Estimates for ideal, clean interfaces

Im-3m Fe(110) on P42/mnm IrO2(100) was studied in estimated r²SCAN+rVV10, where its work of separation (WoS) equals 3.73 J/m². Within estimated r²SCAN+rVV10, ThTe(111) (Pm-3m) deposited on MgAl2O4(111) (Fd-3m) (remark: this method failed a lab check: work of separation) is found to have a work of separation (WoS) of 3.32 J/m². OsP2(101) (Pnnm) deposited on ZnAl2O4(100) (Fd-3m) was studied in estimated r²SCAN+rVV10, where its work of separation (WoS) equals 2.33 J/m². Pb(111) (Fm-3m) deposited on Pm(0001) (P63/mmc) was studied in estimated r²SCAN+rVV10, where its work of separation (WoS) equals 1.81 J/m². Pnma BaH2(100) on F-43m AlAs(100) was studied in estimated r²SCAN+rVV10, where its work of separation (WoS) equals 1.52 J/m². Within estimated r²SCAN+rVV10, P63/mmc TaS2(0001) on R-3 La4Ti3O12(0001) (remark: this method failed a lab check: work of separation) is found to have a work of separation (WoS) of 0.62 J/m². YGe(010) (Cmcm) deposited on Cs2Se3(010) (Cmc21) was studied in estimated r²SCAN+rVV10 (remark: this method failed a lab check: work of separation), where its work of separation (WoS) equals 1.4 J/m². Within estimated r²SCAN+rVV10, VB(010) (Cmcm) deposited on Ni3P(100) (I-4) is found to have a work of separation (WoS) of 4.96 J/m². ZnO(0001)A (P63mc) deposited on GaN(0001)B (P63mc) was studied in estimated r²SCAN+rVV10, where its work of separation (WoS) equals 5.17 J/m². LuN(100) (Fm-3m) deposited on Sr4As2O(001) (I4/mmm) was studied in estimated r²SCAN+rVV10, where its work of separation (WoS) equals 0.61 J/m². Co(111) (Fm-3m) deposited on MoO2(101) (P42/mnm) was studied in estimated r²SCAN+rVV10, where its work of separation (WoS) equals 2.25 J/m². Within estimated r²SCAN+rVV10, Pb(100) (Fm-3m) deposited on ScAlN2(100) (Pmc21) [wurtzite (11-20)] (remark: this method failed a lab check: work of separation) is found to have a work of separation (WoS) of 0.86 J/m².